Machine-learning estimates, not calculations

ML-estimated DFT-HSE06 run on tetragonal ZrO2 (P42/nmc), vacancy-mediated zinc diffusion on the zirconium sublattice, -6 charge state finished: migration barrier = 2.62 eV
ML-DFT-r2SCAN run on monoclinic HfO2 (P21/c), vacancy-mediated bromine diffusion on the oxygen sublattice, +3 charge state finished: migration barrier = 2.36 eV
surrogate DFT-HSE06 run on garnet Al5Y3O12 (Ia-3d), indium hopping between interstitial positions, +1 charge state finished: migration barrier = 0.69 eV
ML-DFT-r2SCAN run on ZnTe (F-43m), Fe migration by the interstitial mechanism, zinc-blende, charge +1 finished: migration barrier = 0.39 eV
ML-estimated DFT-r2SCAN run on θ-Al2O3 (C2/m), sulfur hopping between interstitial positions, +2 charge state finished: migration barrier = 0.78 eV
ML-predicted DFT-HSE06 run on orthorhombic YF3 (Pnma), beryllium hopping between interstitial positions, +2 charge state finished: migration barrier = 1.01 eV
ML-predicted DFT-HSE06 run on rhombohedral TaLiO3 (R3c), silicon hopping between interstitial positions, neutral finished: migration barrier = 1.07 eV
ML-DFT-r2SCAN run on zinc-blende InP (F-43m), titanium hopping between interstitial positions, neutral finished: migration barrier = 1.13 eV
ML-DFT-r2SCAN run on diamond-cubic C (Fd-3m), zirconium hopping between interstitial positions, +2 charge state finished: migration barrier = 2.64 eV
estimated DFT-r2SCAN run on 4H-SiC (P63mc), nickel hopping between interstitial positions, +1 charge state finished: migration barrier = 1.59 eV
ML-predicted DFT-HSE06 run on zircon-type ZrSiO4 (I41/amd), silver hopping between interstitial positions, neutral finished: migration barrier = 0.08 eV
estimated DFT-HSE06 run on rhombohedral AlLaO3 (R-3c), boron hopping between interstitial positions, +1 charge state finished: migration barrier = 1.58 eV
surrogate DFT-r2SCAN run on Sc2O3 (Ia-3), Na migration by the vacancy mechanism, bixbyite, on Sc's site, paired with a vacancy of Sc, charge -5 finished: migration barrier = 2.32 eV
estimated DFT-r2SCAN run on β-Ga2O3 (C2/m), tantalum hopping between interstitial positions, +1 charge state finished: migration barrier = 1.29 eV
ML-estimated DFT-HSE06 run on bixbyite In2O3 (Ia-3), vacancy-mediated tantalum diffusion on the indium sublattice, -1 charge state finished: migration barrier = 3.19 eV
ML-estimated DFT-r2SCAN run on zinc-blende CdTe (F-43m), cobalt hopping between interstitial positions, neutral finished: migration barrier = 0.38 eV
estimated DFT-HSE06 run on zinc-blende GaAs (F-43m), vacancy-mediated tellurium diffusion on the arsenic sublattice, +4 charge state finished: migration barrier = 2.27 eV
ML-estimated DFT-HSE06 run on GeO2 (P3121), Mn migration by the interstitial mechanism, α-quartz, charge +4 finished: migration barrier = 0.82 eV
estimated DFT-r2SCAN run on Si3N4 (P63/m), Zn migration by the interstitial mechanism, β-phase, charge +2 finished: migration barrier = 0.05 eV
ML-estimated DFT-r2SCAN run on GaN (P63mc), Ni migration by the interstitial mechanism, wurtzite, charge +1 finished: migration barrier = 0.81 eV
surrogate DFT-r2SCAN run on WSe2 (P63/mmc), H migration by the interstitial mechanism, bulk 2H, charge -1 finished: migration barrier = 0.69 eV
estimated DFT-r2SCAN run on Y2O3 (Ia-3), Co migration by the interstitial mechanism, bixbyite, charge +3 finished: migration barrier = 1.67 eV
surrogate DFT-r2SCAN run on zinc-blende BN (F-43m), copper hopping between interstitial positions, neutral finished: migration barrier = 0.77 eV
ML-DFT-r2SCAN run on NiSi2 (Fm-3m), As migration by the vacancy mechanism, fluorite-type, on Ni's site, paired with a vacancy of Ni finished: migration barrier = 2.87 eV
surrogate DFT-HSE06 run on hexagonal La2O3 (P-3m1), rhenium hopping between interstitial positions, neutral finished: migration barrier = 1.29 eV
ML-DFT-HSE06 run on HfZrO4 (Pc), Ar migration by the interstitial mechanism, ordered ferroelectric, charge 0 finished: migration barrier = 1.56 eV
surrogate DFT-r2SCAN run on tetragonal SnO (P4/nmm), sulfur hopping between interstitial positions, +2 charge state finished: migration barrier = 0.86 eV
ML-estimated DFT-r2SCAN run on rock-salt TiC (Fm-3m), vacancy-mediated beryllium diffusion on the titanium sublattice finished: migration barrier = 4.56 eV
ML-predicted DFT-r2SCAN run on zinc-blende BAs (F-43m), hafnium hopping between interstitial positions, +4 charge state finished: migration barrier = 2.93 eV
ML-estimated DFT-r2SCAN run on ordered zinc-blende Si0.5Ge0.5 (F-43m), selenium hopping between interstitial positions, neutral finished: migration barrier = 1.44 eV
ML-DFT-r2SCAN run on diamond-cubic Si (Fd-3m), vacancy-mediated zinc diffusion on the silicon sublattice, +2 charge state finished: migration barrier = 1.33 eV
surrogate DFT-r2SCAN run on rutile TiO2 (P42/mnm), scandium hopping between interstitial positions, +3 charge state finished: migration barrier = 0.71 eV